ML-estimated lattice constant a [AlGePd (P-62m)] = 6.068 Å